Within ML-r2SCAN, one calcium and one molybdenum atom with their lattice sites swapped in CaMoAs3 (No. 11) (charge: 0) is found to have a site-exchange energy for two neighboring atoms of 2.67 eV.
Within ML-r2SCAN+U, K and S on each other's sites in KFe(SO4)2 (C2/m) (charge: 0) is found to have a site-exchange energy for two neighboring atoms of 6.35 eV.